Within ML-DFT (r2SCAN), Mn₃V₂O₈ (space group R3̄m) is found to have a static k value of 16. CsBeP (space group P6₃/mmc) was studied in ML-DFT (r2SCAN), where its static k value equals 11. Within ML-r2SCAN+rVV10 and HSE06, Hg3I2Cl4 (space group Cc) is found to have a static k value of 12. Within ML-DFT (r2SCAN), Pb₂ZrTcO₆ (space group Immm) is found to have a static k value of 84. Tb₂Fe(SO₄)₂(TeO₃)₂ (space group P1̄) was studied in ML-r2SCAN+U and HSE06, where its static k value equals 9. RbScO₂ (space group R3̄m) was studied in ML-hybrid DFT (HSE06), where its static k value equals 17. Within ML-DFT (r2SCAN), MgBeS₂ (space group P4₁2₁2) is found to have a static k value of 7. Within ML-DFT (r2SCAN), Ba₃NiMg₂Te₂O₁₂ (space group R3m) is found to have a static k value of 14. Mn(IO₃)₂·H₂O (space group P2₁/c) was studied in ML-r2SCAN0, where its static k value equals 8. Within ML-HSEsol, Rb₂CuP (space group Ccc2) is found to have a static k value of 10. Gd2MnGeO6 (space group Pca21) was studied in ML-hybrid DFT (HSE06), where its static k value equals 14. Within ML-DFT (r2SCAN), monazite-type YPO₄ is found to have a static k value of 12. Within ML-DFT (r2SCAN), AgAlS2 (space group I-42d) is found to have a static k value of 8. Within ML-r2SCAN and HSE06, NdScO₃ (space group P6₃/mmc) is found to have a static k value of 25. Hg6P6IBr7 (space group P-1) was studied in ML-r2SCANh, where its static k value equals 14. Within ML-r2SCAN+U and HSE06, LiBa₂AsO (space group P2₁/m) is found to have a static k value of 21. RaC₂O₅ (space group Pc) was studied in ML-hybrid DFT (HSE06), where its static k value equals 7. Within ML-DFT (r2SCAN), SrSn(SO₄)₂ (space group P3̄) is found to have a static k value of 24. Within ML-DFT (r2SCAN), BaMo2O7 (space group Pa-3) is found to have a static k value of 7. Within ML-r2SCANh, Ba₃FeN₃ (space group P6₃/m) is found to have a static k value of 19. Within ML-DFT (r2SCAN), Y₂Co₁₀O₁₉ (space group R3̄c) is found to have a static k value of 14. Fr2NaAl3F12 (space group R-3m) was studied in ML-DFT (r2SCAN), where its static k value equals 7. Within ML-DFT (r2SCAN), LaTaO4 (space group P21/c) is found to have a static k value of 50. Within ML-DFT (r2SCAN), α-Zr₂N₂S is found to have a static k value of 24.